ML-r2SCAN predicts that CuSe (P42/m) (at 300 K) has a coherence contribution to lattice thermal conductivity in percent of 3.
ML-r2SCAN predicts that SrGeN₂ (Cmce, #64) (for T = 300 K) has a coherence contribution to lattice thermal conductivity in percent of 12.
ML-r²SCAN+rVV10 predicts that Cs₂SCl₆ (Fm3̄m, #225) (for T = 300 K) has a coherence contribution to lattice thermal conductivity in percent of 12.
ML-r2SCAN gives SrH2 (Pnma) (at 300 K) a coherence contribution to lattice thermal conductivity in percent of 2.
ML-r2SCAN predicts that MnCuWO5 (P-3) (at 300 K) has a coherence contribution to lattice thermal conductivity in percent of 20.
ML-r2SCAN predicts that Co₂HfO₅ (C2/c, #15) (for T = 300 K) has a coherence contribution to lattice thermal conductivity in percent of 7.
ML-r2SCAN predicts that C₁₅H₁₈O₅ (P2₁, #4) (for T = 300 K) has a coherence contribution to lattice thermal conductivity in percent of 31.
ML-r2SCAN gives Gd2GeO5 (C2/c) (at 300 K) a coherence contribution to lattice thermal conductivity in percent of 16.
ML-r²SCAN+U predicts that TiWO₄ (P2/c, #13) (for T = 300 K) has a coherence contribution to lattice thermal conductivity in percent of 5.
ML-r2SCAN predicts that CaSnN₂ (Pna2₁, #33) (for T = 300 K) has a coherence contribution to lattice thermal conductivity in percent of 2.
ML-r²SCAN+U predicts that Li₂ScMn₂FeO₈ (I2₁2₁2₁, #24) (for T = 300 K) has a coherence contribution to lattice thermal conductivity in percent of 4.
ML-r2SCAN gives ZnCdGaAgS₄ (I4̄2m, #121) (for T = 300 K) a coherence contribution to lattice thermal conductivity in percent of 4.
ML-r²SCAN+U predicts that Ba3Ge2TiO9 (P63/mmc) (at 300 K) has a coherence contribution to lattice thermal conductivity in percent of 14.
ML-r2SCAN predicts that BaZn₄(PO₄)₃F (P6₃, #173) (for T = 300 K) has a coherence contribution to lattice thermal conductivity in percent of 31.
ML-r2SCAN gives stronalsite (Na₂SrAl₄Si₄O₁₆) (for T = 300 K) a coherence contribution to lattice thermal conductivity in percent of 24.
ML-r²SCAN+rVV10 predicts that P₂Te₃ (Pmn2₁, #31) (for T = 300 K) has a coherence contribution to lattice thermal conductivity in percent of 5.
ML-r²SCAN+rVV10 gives KLi2NbS4 (C2) (at 300 K) a coherence contribution to lattice thermal conductivity in percent of 26.
ML-r2SCAN predicts that B₃O₄F (P3m1, #156) (for T = 300 K) has a coherence contribution to lattice thermal conductivity in percent of 4.
ML-r2SCAN predicts that Sr3HfO5 (P-1) (at 300 K) has a coherence contribution to lattice thermal conductivity in percent of 15.
ML-r²SCAN+U+rVV10 predicts that AlOCl (aluminum chloride oxide) (Pmmn, #59) (for T = 300 K) has a coherence contribution to lattice thermal conductivity in percent of 1.
ML-r2SCAN gives CaSc₂GeO₆ (R3, #146) (for T = 300 K) a coherence contribution to lattice thermal conductivity in percent of 6.
ML-r2SCAN predicts that Yb₂Si₂O₇ (ytterbium pyrosilicate) (Fd3̄m, #227) (for T = 300 K) has a coherence contribution to lattice thermal conductivity in percent of 8.
ML-r2SCAN predicts that BaCo₂OSe₂ (Pmmn, #59) (for T = 300 K) has a coherence contribution to lattice thermal conductivity in percent of 4.
ML-r²SCAN+rVV10 predicts that NaCaAs (Cmcm, #63) (for T = 300 K) has a coherence contribution to lattice thermal conductivity in percent of 4.
ML-r²SCAN+rVV10 gives CsNbOCl₄ (C2, #5) (for T = 300 K) a coherence contribution to lattice thermal conductivity in percent of 12.
ML-r2SCAN predicts that La₂S₂Se (P3̄m1, #164) (for T = 300 K) has a coherence contribution to lattice thermal conductivity in percent of 2.
ML-r2SCAN gives Li₃Ta₃W₂Fe₅Ge₅ (P1̄, #2) (for T = 300 K) a coherence contribution to lattice thermal conductivity in percent of 2.
ML-r2SCAN gives LaBiO3 (Pbcm) (at 300 K) a coherence contribution to lattice thermal conductivity in percent of 11.
ML-r2SCAN gives Hg₂BeO₃ (P2₁2₁2, #18) (for T = 300 K) a coherence contribution to lattice thermal conductivity in percent of 12.
ML-r2SCAN predicts that Na2PtTeSe6 (P-31c) (at 300 K) has a coherence contribution to lattice thermal conductivity in percent of 9.
ML-r²SCAN+U predicts that KLaCoWO₆ (P2₁, #4) (for T = 300 K) has a coherence contribution to lattice thermal conductivity in percent of 13.